Within ML-r²SCAN, La2Ru4IrB4 in Fmmm is found to have a bulk modulus B0 of 192 GPa.

Ga₂CaSrAs₂ in #58 was studied in ML-r²SCAN+rVV10, where its bulk modulus B0 equals 51.5 GPa.

Within ML-r²SCAN, PdCu₂ZnSc₄ in #166 is found to have a bulk modulus B0 of 98 GPa.

Within ML-r²SCAN+rVV10, Sn₈AlPt₁₂Ge₃Te₁₂ in #1 is found to have a bulk modulus B0 of 113 GPa.